Rough figures, taken from calculations and perturbed at random

Al2O3 in C2/m, Mo migration by the interstitial mechanism, θ-phase, charge +2, unpaired electrons: 2 by approximate HSE06 hybrid DFT => E_mig along [0 1 0] 1.28 eV
zircon-type ZrSiO₄, migration of the indium interstitial, q=+3 by approximate HSE06 hybrid DFT => E_mig along [0 0 1] 0.51 eV
Y3Al5O12 in Ia-3d, Zn migration by the interstitial mechanism, garnet, charge +2 by approximate HSE06 hybrid DFT => migration energy (Em) for three-dimensional transport 0.9 eV
diamond-cubic Ge, migration of the iron interstitial, q=0, unpaired electrons: 2 by approximate r2SCAN meta-GGA (remark: The search reached its limit of time before it had tried every likely hop, so a lower path is likelier than usual; By the program's test, r2SCAN's top is a crossing of two electronic states, and not a smooth saddle) => migration energy (Em) for three-dimensional transport 0.26 eV
LaAlO3 in R-3c, Ga migration by the interstitial mechanism, rhombohedral, charge +3 by approximate r2SCAN meta-GGA => E_mig along [1 2 -1] 0.64 eV
MgO in Fm-3m, Pt migration by the interstitial mechanism, rock-salt, charge 0 by approximate r2SCAN meta-GGA => migration energy (Em) for three-dimensional transport 0.58 eV
zincblende InP, migration of the nickel interstitial, q=+1, unpaired electrons: 1 by approximate r2SCAN meta-GGA => migration energy (Em) for three-dimensional transport 0.78 eV
Si in Fd-3m, H migration by the interstitial mechanism, diamond-cubic, charge -1 by approximate r2SCAN meta-GGA => migration energy (Em) for three-dimensional transport 0.24 eV
β-Ga₂O₃, migration of the iron interstitial, q=+3, unpaired electrons: 5 by approximate r2SCAN meta-GGA => E_mig along [0 1 0] 0.86 eV
anatase TiO₂, migration of the aluminum interstitial, q=+3 by approximate r2SCAN meta-GGA => migration energy (Em) for three-dimensional transport 0.98 eV
zincblende CdTe, zinc–vacancy pair moving on the cadmium sublattice, q=-2 by approximate HSE06 hybrid DFT => migration energy (Em) for three-dimensional transport 0.95 eV
hexagonal La₂O₃, migration of the tantalum interstitial, q=+5 by approximate HSE06 hybrid DFT => ΔEm for migration in the (0 0 1) plane 1.77 eV
wurtzite BeO, migration of the zinc interstitial, q=0 by approximate HSE06 hybrid DFT => ΔEm for migration in the (0 0 1) plane 1.02 eV
Rh in Fm-3m, Mn migration by the vacancy mechanism, fcc, on Rh's site, paired with a vacancy of Rh by approximate r2SCAN meta-GGA => migration energy (Em) for three-dimensional transport 1.71 eV
SiGe in F-43m, Fe migration by the interstitial mechanism, ordered zinc-blende, charge 0, unpaired electrons: 2 by approximate HSE06 hybrid DFT (remark: The search reached its limit of time before it had tried every likely hop, so a lower path is likelier than usual) => migration energy (Em) for three-dimensional transport 0.69 eV
zincblende ZnSe, migration of the antimony interstitial, q=+3 by approximate r2SCAN meta-GGA => migration energy (Em) for three-dimensional transport 0 eV
cuprite Cu₂O, migration of the zinc interstitial, q=+2 by approximate r2SCAN meta-GGA (remark: In r2SCAN a form with the displaced host atom further from the guest, or the host further rearranged, lies up to 0.1 eV below the lowest compact form; The lowest form's or the saddle's largest moves, in the smaller cell and then in HSE06, add up to over 0.8 Å, so HSE06's value is less sure) => migration energy (Em) for three-dimensional transport 0.4 eV
zircon-type HfSiO₄, migration of the indium interstitial, q=+3 by approximate r2SCAN meta-GGA => E_mig along [0 0 1] 0.59 eV
tetragonal SrTiO₃, migration of the chlorine interstitial, q=-1 by approximate HSE06 hybrid DFT => migration energy (Em) for three-dimensional transport 1.77 eV
fcc Au, molybdenum–vacancy pair moving on the gold sublattice by approximate r2SCAN meta-GGA => migration energy (Em) for three-dimensional transport 1.2 eV
fluorite-type CaF₂, migration of the gold interstitial, q=-1 by approximate r2SCAN meta-GGA (remark: In r2SCAN a form with the displaced host atom further from the guest, or the host further rearranged, lies up to 0.6 eV below the lowest compact form; The lowest form's or the saddle's largest moves, in the smaller cell and then in HSE06, add up to over 0.8 Å, so HSE06's value is less sure) => ΔEm for migration in the (1 1 1) plane 0.34 eV
rocksalt TiC, migration of the nitrogen interstitial by approximate r2SCAN meta-GGA => migration energy (Em) for three-dimensional transport 3.03 eV
rhombohedral LiTaO₃, migration of the fluorine interstitial, q=+1 by approximate r2SCAN meta-GGA (remark: The r2SCAN search in 80 sites also met a path whose top is at only about 2.2 eV; At the highest saddle the closed shell isn't the lowest electronic state) => migration energy (Em) for three-dimensional transport 2.91 eV